Estimated by a model fitted to DFT

GaAs (100)/CaZrO3 (010) stack / ML-predicted r2SCAN+rVV10 / work of interfacial separation 1.3 J/m2
AlSb (110)/RbHoSe2 (10-14) stack / ML-predicted r2SCAN+rVV10 / work of interfacial separation 0.5 J/m2
Ir(111) on HfN(001) (rock salt structure) / ML-predicted r2SCAN+rVV10 (remark: this method has passed no lab check, and failed one on pairs that react) / work of separation (WoS) 4.4 J/m2
PtO2 (100)/rhombohedral LaAlO3 (10-14) stack / ML-predicted r2SCAN+rVV10 / work of interfacial separation 3 J/m2